Machine-learning estimates, not calculations

We ran ML-estimated HSE06 on C on O's site next to Mn on Hf's site in monoclinic HfO2 in P21/c (remark: shallow levels aren't counted) and found that its (4+/3+) transition level above the valence band is 2.08 eV.
We ran surrogate HSE06 on a Si–Ag defect pair (SiC–AgSi) in 4H-silicon carbide and found that its pairing energy for neutral pair from neutral constituents (isolated defects minus complex) is 1.4 eV.
When Ni interstitial migration in rutile titanium dioxide in P4<sub>2</sub>/mnm (q=+4) is calculated with ML-predicted HSE06, the migration barrier is 1.85 eV.
We ran ML-predicted HSE06 on a Se–Li defect pair (SeO–LiAl) in θ-alumina and found that its pairing energy for (Li<sub>Al</sub>–Se<sub>O</sub>)<sup>2-</sup> from Li<sub>Al</sub><sup>2-</sup> + Se<sub>O</sub><sup>0</sup> (isolated defects minus complex) is 0.49 eV.